Estimates, from a fitted model

compound | ML-estimated volume per atom [Å³]
ErBS3: 19.05
Mg2Eu2ClF7: 14.63
TbSrH3SO7: 11.09
Sm4Ge2S3O7: 15.78
Y3ZrIr3S2O17: 12.63
LaSc4C12: 12.44
Mg5Sc3BrO9: 11.91
Ca2Na2Ge2O7: 14.07